ML estimates for real and hypothetical materials:

compound  symmetry  functional  result
orthorhombic BeCdS2  Pna21, orthorhombic  ML-r²SCAN shifted to the HSE06 gap  n at 589 nm 2.4
tetragonal Al3Rh4Sc  P4/mmm, tetragonal  ML-r²SCAN  solar absorptance of an opaque sample 49 %
cubic MoSc2Si2  I23, cubic  ML-r²SCAN  absorption cross section per unit volume of a small sphere in water from 700 to 1350 nm 5.3 μm²/μm³
orthorhombic zirconium nitride bromide (ZrNBr)  Pmmn, orthorhombic  ML-r²SCAN+rVV10 shifted to the HSE06 gap  birefringence Δn at 589 nm 0.3